Read every value below as a machine-learned estimate of what the stated method would give, not as a calculation or measurement. Some random noise has been added.

Entry for the Nb_i defect at an interface site in the AuZn/Ge (100) stack (remark: an idealized interface): ML-estimated DFT (r2SCAN) solute segregation energy (energy with the dopant at its preferred interface site less that with it in the semiconductor) = -2.0 eV.
Property: segregation energy per dopant atom; system: an extra Ti atom between lattice sites at the interface of Si (110) with an overlayer of NiGe (remark: an idealized interface); ML-estimated DFT (r2SCAN) value: about -1.9 eV.
Q: What is the ML-estimated DFT (r2SCAN) segregation energy (best interface site versus semiconductor bulk, negative values favour pile-up) for a substitutional Mg atom placed at the Bi-on-Si (100) interface (remark: an idealized interface)? A: -2.41 eV.
Here the solute segregation energy (energy with the dopant at its preferred interface site less that with it in the semiconductor) for a substitutional N atom at the plane of contact between amorphous AlLaO3 and Ge (100) (remark: an idealized interface; a learned potential made the glass) is given by ML-estimated DFT (r2SCAN) as -1.2 eV.
Entry for Se at a site normally held by Si in the interfacial region of TiOs/Si (111) (remark: an idealized interface): ML-estimated DFT (r2SCAN) interface segregation energy (referenced to the dopant inside the semiconductor, negative if the best interface site attracts it) = -2.58 eV.
Using ML-estimated DFT (r2SCAN), we find that the best-site segregation energy (interface minus semiconductor interior) for the Cl interstitial at the interface of Si (100) with an overlayer of amorphous Y2O3 (remark: an idealized interface; a learned potential made the glass) is -4.6 eV.
Next is Ga on the Si sublattice at the junction of amorphous Al2Hf2O7 and Si (100) (remark: an idealized interface; a learned potential made the glass), where ML-estimated DFT (r2SCAN) puts the solute segregation energy (energy with the dopant at its preferred interface site less that with it in the semiconductor) at 0.0 eV.
